Machine-learning estimates, not calculations

{"formula": "P-3m1 SiTe2(01-11) on P4/mmm MnAl(001)", "xc": "ML-estimated r²SCAN+rVV10", "work of separation [J/m^2]": 2.5}
{"formula": "Pm-3m SrTl(100) on C2/c Cu6Sn5(001)", "xc": "ML-estimated r²SCAN+rVV10", "work of separation [J/m^2]": 1.73}
{"formula": "Pm-3m HoTl(110) on Im-3m Ta(110)", "xc": "ML-estimated r²SCAN+rVV10", "work of separation [J/m^2]": 3.11}
{"formula": "monoclinic MoO₂(101̄) deposited on Ti₅Al₂C₃(0001)", "xc": "ML-estimated r²SCAN+rVV10", "work of separation [J/m^2]": 4.2}
{"formula": "Pnma TiSi(110) on P63/mmc C(0001)", "xc": "ML-estimated r²SCAN+rVV10", "work of separation [J/m^2]": 0.53}
{"formula": "MnAl(001) deposited on ThTe(111)", "xc": "ML-estimated r²SCAN+rVV10", "work of separation [J/m^2]": 2.45}
{"formula": "Ta(110) on top of α-cristobalite-structured SiO₂(111)", "xc": "ML-estimated r²SCAN+rVV10", "remark": "this method failed a lab check: a work of adhesion's change between two substrates", "work of separation [J/m^2]": 1.41}
{"formula": "RhSi(110) deposited on PdCu₃(110)", "xc": "ML-estimated r²SCAN+rVV10", "work of separation [J/m^2]": 3.42}
{"formula": "Pnma Ni3B(010) on I4/mmm La2O2Te(102)", "xc": "ML-estimated r²SCAN+rVV10", "remark": "this method failed a lab check: work of separation", "work of separation [J/m^2]": 1.7}
{"formula": "NbRh₃(100) deposited on Ag(100)", "xc": "ML-estimated r²SCAN+rVV10", "work of separation [J/m^2]": 3.28}
{"formula": "Fm-3m YB12(100) on Cmcm Ta3N5(110)", "xc": "ML-estimated r²SCAN+rVV10", "remark": "this method failed a lab check: work of separation", "work of separation [J/m^2]": 2.19}
{"formula": "Ba(110) on top of HfSi₂(111)", "xc": "ML-estimated r²SCAN+rVV10", "remark": "this method has passed no lab check, and failed one on pairs that react", "work of separation [J/m^2]": 1.89}
{"formula": "I4/m Hf5Te4(110) on C2/c BiO2(100)", "xc": "ML-estimated r²SCAN+rVV10", "remark": "this method failed a lab check: work of separation", "work of separation [J/m^2]": 1.5}
{"formula": "Al(001) on HfSiO4(100) (zircon structure)", "xc": "ML-estimated r²SCAN+rVV10", "remark": "this method failed a lab check: a work of adhesion's change between two substrates", "work of separation [J/m^2]": 0.85}
{"formula": "PtCoO₂(0001) deposited on SiO₂(101) (P4₁2₁2)", "xc": "ML-estimated r²SCAN+rVV10", "remark": "this method failed a lab check: work of separation", "work of separation [J/m^2]": 3.09}
{"formula": "Bi(0001) on top of baddeleyite-structured HfO₂(1̄11)", "xc": "ML-estimated r²SCAN+rVV10", "remark": "this method failed a lab check: a work of adhesion's change between two substrates", "work of separation [J/m^2]": 0.41}